Provenance: each value below was estimated by a machine-learned model emulating the named method, and none was calculated or measured. Some random noise has been added.

For the Re(0001)-on-YVO4(100) interface carrying B at 1/2 monolayer coverage (remark: this method failed a lab check: a work of adhesion's change between two substrates), we find the ML-predicted r²SCAN+rVV10 relaxed film-substrate work of separation to be 0.93 J/m².
Method: ML-predicted r²SCAN+rVV10; property: work of separation (relaxed, with the impurity staying on whichever surface gives the lower energy); structure: Pt(111) bonded to B-ended TiB2(0001) with N impurities at 7.2e14 cm⁻² in between (remark: this method has passed no lab check, and failed one on pairs that react); value: about 2.79 J/m².
Our ML-predicted r²SCAN+rVV10 estimate of the relaxed separation energy per unit area for a film of Ag(001) on ZnO(10-10) with H at 1 monolayer coverage at the interface (remark: this method failed a lab check: a work of adhesion's change between two substrates) is 0.9 J/m².
Modelling an overlayer of Pb(001) on TaSi2(11-21) with 5.2e14 H atoms per square centimetre at the buried interface (remark: this method has passed no lab check, and failed one on pairs that react) with ML-predicted r²SCAN+rVV10, one finds that the work of adhesion (energy per area to part the interface into relaxed surfaces, leaving the impurity where the energy is lower) is 1.1 J/m².
We report the ML-predicted r²SCAN+rVV10 work of separation (relaxed, with the impurity staying on whichever surface gives the lower energy) for C-ended W2C(110) covered first with F at 1/3 monolayer coverage and then with Ru(0001) (remark: this method has passed no lab check, and failed one on pairs that react) as 1.52 J/m².
At the ML-predicted r²SCAN+rVV10 level, the interfacial work of separation (both surfaces relaxed, impurity retained by the one that binds it more strongly) for Pb(111) bonded to YF3(111) with Cl at an areal density of 3.4 nm^-2 in between (remark: this method failed a lab check: a work of adhesion's change between two substrates) is 0.3 J/m².
For reference, the ML-predicted r²SCAN+rVV10 relaxed adhesion energy (work per area to split the interface, minimized over which surface keeps the impurity) for Sn(100) on MoSi-ended Mo3Si(001) with H at an areal density of 9.5 nm^-2 where the two meet (remark: this method has passed no lab check, and failed one on pairs that react) is 0.55 J/m².
Within ML-predicted r2SCAN, the relaxed interfacial work of separation for NiAl(110)/ReB2(11-20) with a sheet density of 5.3e14 C atoms per cm² between film and substrate (remark: not checked against measurements) comes to about 3.4 J/m².
ML-predicted r²SCAN+rVV10 work of separation (relaxed separated slabs minus the joined interface, per unit area, with the impurity on its preferred side) for the Cu(001)/C-ended WC(0001) boundary decorated with Si at 12.7 atoms per nm² (remark: this method has passed no lab check, and failed one on pairs that react): 3.0 J/m².
What does ML-predicted r²SCAN+rVV10 give for the relaxed work of adhesion of the AgMg(110)/IrO2(100) interface after the addition of O at a dose of 1.1e15 cm^-2 (remark: this method has passed no lab check, and failed one on pairs that react)? about 2.8 J/m².
For Cu(111) deposited over 0.56 ML of H on baddeleyite-structured HfO2(-111) (remark: not checked against measurements), ML-predicted r2SCAN gives the film-substrate work of separation (including relaxation, with the impurity remaining on the surface where it is more stable) as about 0.21 J/m².
The interfacial work of separation for Tl(0001) in contact with LiYF4(112) across an interface containing 0.62 ML of H (remark: not checked against measurements), according to ML-predicted r2SCAN, is 0.2 J/m².
[ML-predicted r2SCAN] The work of separation for Pt(111) on YF3(010) with Ti at 9.9 atoms per nm² trapped beneath the film (remark: not checked against measurements) is 0.8 J/m².
Property: relaxed separation work; system: ZrO2-ended BaZrO3(001) covered first with 1/3 ML of Cl and then with Os(0001) (remark: this method failed a lab check: a work of adhesion's change between two substrates); ML-predicted r²SCAN+rVV10 value: about 0.63 J/m².
Within the ML-predicted r²SCAN+rVV10 approximation, the film-substrate work of separation (including relaxation, with the impurity remaining on the surface where it is more stable) for VB(111) covered first with 6.9 H atoms per square nanometre and then with Sc(0001) (remark: this method has passed no lab check, and failed one on pairs that react) takes the value about 3.38 J/m².
In this work, the relaxed interfacial work of separation for Au(111) bonded to B-ended W2B(001) with F at 13.0 atoms per nm² in between (remark: not checked against measurements) at the ML-predicted r2SCAN level is 0.0 J/m².
ML-predicted r2SCAN puts the work of separation after relaxation for the Pb(001)/Ti-ended Ti2AlC(0001) interface after the addition of O at a dose of 1.0e15 cm^-2 (remark: not checked against measurements) at about 0.5 J/m².
